Values estimated by a neural network for real and hypothetical materials (not first-principles results)

[ML-r²SCAN+U] Ca5Ga2Fe2Ni14O38 [P212121]: mh* = 12.3 m0
[ML-r2SCAN meta-GGA] ruthenium [P6_3/mmc], isolated Ti solute atom: solution energy E_sol (elemental solute reference) = -1.09 eV